Surrogate-model predictions

theta-Al₂O₃, defect pair of a Cr interstitial defect and a substitutional Na impurity at the Al site
functional: estimated HSE06
binding energy (positive if they attract) (Na_Al(-2) + Cr_i(+2) → Na_Al–Cr_i(0)): 2.96 eV

SnO (space group P4/nmm), S migration by the vacancy mechanism, tetragonal, on O's site, paired with a vacancy of O, charge 0
functional: ML-r²SCAN
migration barrier: 1.96 eV

zircon-type HfSiO₄, defect pair of a substitutional Ti impurity at the Hf site and a substitutional Ba impurity at the Si site
functional: ML-estimated HSE06
remark: shallow levels aren't counted
transition level above valence band (0/-1): 2.26 eV

beta-Ga₂O₃ (space group C2/m), defect pair of a substitutional Li impurity at the Ga site and a substitutional C impurity at the Ga site
functional: estimated HSE06
remark: shallow levels aren't counted
transition level below conduction band (+1/0): 2.95 eV

α-quartz SiO₂, defect pair of a C interstitial defect and a substitutional Re impurity at the Si site
functional: ML-estimated HSE06
binding energy (positive if they attract) (Fermi level at the valence band's top): -3.49 eV

m-HfO₂, defect pair of a substitutional W impurity at the Hf site and a substitutional Be impurity at the Hf site
functional: surrogate HSE06
remark: shallow levels aren't counted
transition level above valence band (0/-1): 3.41 eV

Cu₂O (space group Pn-3m), Mo interstitial migration, cuprite, doubly positive
functional: ML-predicted r²SCAN
migration barrier: 0.91 eV

diamond cubic Si, defect pair of a Fe interstitial defect and a Fe interstitial defect
functional: surrogate HSE06
binding energy (positive if they attract) (Fe_i(+1) + Fe_i(+1) → Fe_i–Fe_i(+2)): 0 eV